Estimates from a network trained on simulations for possibly hypothetical materials (not first-principles results):

Q: What does ML-DFT-r2SCAN give for the (105) surface plane of Ti2Mg [No. 139]?
A: The surface energy is 1.6 J/m2.

Task: estimate the ML-r²SCAN+U+rVV10 result for the (110) surface plane of Nb5Si5Ni5O22 [No. 29].
Answer: surface energy 1.4 J/m2

Task: estimate the ML-DFT-r2SCAN result for the (10-11) surface plane of Li3Be2(PS4)F4 [No. 146].
Answer: surface energy 0.4 J/m2

Q: What does ML-DFT-r2SCAN give for the (102) surface plane of CaIrGe [No. 38]?
A: The surface energy is 1.2 J/m2.

Task: estimate the ML-DFT-r2SCAN result for the (103) surface of Ga2Sn [I4/mmm].
Answer: surface energy 0.4 J/m2

Task: estimate the ML-rev-vdW-DF2 result for the (31-1) surface plane of Dy3MgThS7 [No. 8].
Answer: surface energy 0.8 J/m2

Task: estimate the ML-r²SCAN+rVV10 result for the (10-10) surface plane of CaAl2As2 [No. 194].
Answer: surface energy 0.9 J/m2

Task: estimate the ML-DFT-r2SCAN result for the (301) surface plane of Ti6Ga2C [No. 225].
Answer: surface energy 2.2 J/m2

Q: What does ML-DFT-r2SCAN give for the (210) surface plane of half-Heusler HoPtBi?
A: The surface energy is 1.2 J/m2.

Task: estimate the ML-r²SCAN+rVV10 result for the (111) surface plane of CsIr2B2 [No. 53].
Answer: surface energy 0.7 J/m2

Task: estimate the ML-DFT-r2SCAN result for the (11-24) surface plane of Zr9Al4O3 [No. 194].
Answer: surface energy 1.8 J/m2

Task: estimate the ML-r²SCAN+rVV10 result for the (102) surface of Mg4TeSe3 [I-42m].
Answer: surface energy 0.6 J/m2

Q: What does ML-DFT-r2SCAN give for the (310) surface plane of Na4BeO3 [No. 9]?
A: The surface energy is 0.6 J/m2.

Q: What does ML-r²SCAN+U+rVV10 give for the (11-1) surface plane of PWO5 [No. 12]?
A: The surface energy is 0.9 J/m2.

Task: estimate the ML-r²SCAN+rVV10 result for the (101) surface plane of HgCd2Br6 [No. 71].
Answer: surface energy 0.2 J/m2

Q: What does ML-DFT-r2SCAN give for the (211) surface plane of SrP6 [No. 221]?
A: The surface energy is 0.3 J/m2.